To the reader: each result here is what a machine-learned model estimates the named functional would give, not a calculation or measurement. Some random noise has been added.

For a layer of Cd(0001) on a substrate of B-terminated NbB2(0001) with 8.6 atoms of carbon per square nanometre sandwiched between them (remark: not checked against measurements), estimated r2SCAN gives the relaxed separation work (lower of the values for leaving the impurity on the film or on the substrate) as 0.18 J/m2.
Estimated relaxed separation work for VC(001) coated with Sn(100), with 13.0 atoms of boron per square nanometre at the boundary (remark: this method has passed no lab check, and failed one on pairs that react) (estimated r2SCAN+rVV10): about 1.2 J/m2.
The estimated r2SCAN functional places the relaxed film-substrate work of separation for CuAu(101)/NaF(001) with carbon at 0.15 monolayer coverage between film and substrate (remark: not checked against measurements) at about 0.2 J/m2.
The estimated r2SCAN+rVV10 prediction for the relaxed film-substrate work of separation of Ta-terminated tungsten carbide-type TaN(0001) coated with Nb(110), with manganese at a dose of 1.2e15 cm^-2 at the boundary (remark: this method has passed no lab check, and failed one on pairs that react) is 4.66 J/m2.
The estimated r2SCAN+rVV10 data give the work of separation (relaxed, with the impurity staying on whichever surface gives the lower energy) for Ta-terminated tungsten carbide-type TaN(10-11) coated with Co(0001), with 0.40 ML of sulfur at the boundary (remark: this method has passed no lab check, and failed one on pairs that react) as 2.29 J/m2.
Estimated r2SCAN work of separation (relaxed separated slabs minus the joined interface, per unit area, with the impurity on its preferred side) for the interface between Pd(001) and C-terminated WC(0001) containing 9.1e14 carbon atoms per square centimetre (remark: not checked against measurements): about 2.5 J/m2.
Evaluating the relaxed adhesion energy (work per area to split the interface, minimized over which surface keeps the impurity) for Au(001) on AlF3(01-12) with a sheet density of 1.2e15 sulfur atoms per cm² where the two meet (remark: not checked against measurements) with estimated r2SCAN gives 0.25 J/m2.
As for an overlayer of Mg(0001) on Sc2O3(110) with sulfur at a dose of 4.4e14 cm^-2 at the buried interface (remark: not checked against measurements), the work of separation (relaxed, with the impurity staying on whichever surface gives the lower energy) with estimated r2SCAN comes out at about 1.3 J/m2.
The estimated r2SCAN functional places the work of adhesion (energy per area to part the interface into relaxed surfaces, leaving the impurity where the energy is lower) for the Pd(001)/O-terminated PtCoO2(0001) boundary decorated with chlorine at 11.0 atoms per nm² (remark: not checked against measurements) at 0.1 J/m2.
